Estimates, from a fitted model

Columns: ML-estimated Poisson coefficient; ML-estimated formation enthalpy [eV/atom]
Al2SrBi2O7 is 0.30, -2.50
FeCs3Se4 is 0.30, -1.03
SnMg2Te4 is 0.28, -0.67
SiTaCo is 0.25, -0.67
Mo0.08Ti0.92C0.994 is 0.19, -0.93
W3Re4Zn3Sr6O32 is 0.31, -2.34
SnYbPO is 0.28, -1.73
ZrSi4CN4 is 0.22, -1.09
Mg8Ti2C9Se [Fm-3m] is 0.24, -0.22
MoVLa [Im-3m] is 0.34, 0.07
TlLiF4 is 0.34, -2.34
Mn6ScGe4 is 0.23, -0.34
Ir3Re is 0.25, -0.18
TiTlVO5 is 0.29, -2.46
BaAl9Ga2 is 0.25, -0.20